Estimated by a model fitted to DFT

Fm-3m Th(100) on Fm-3m ErSb(100) by surrogate r2SCAN+rVV10 -> work of separation 1.89 J/m²
P-6m2 LiPd(0001) on C2/c Cu6Sn5(100) by surrogate r2SCAN+rVV10 -> work of separation 2.25 J/m²
tetragonal Nb₅Se₄(110)/tetragonal indium bismuthide (001) interface by surrogate r2SCAN+rVV10 -> work of separation 0.58 J/m²
tetragonal CuBSe₂(101)/orthorhombic indium phosphate (011) interface by surrogate r2SCAN+rVV10 -> work of separation 0.78 J/m²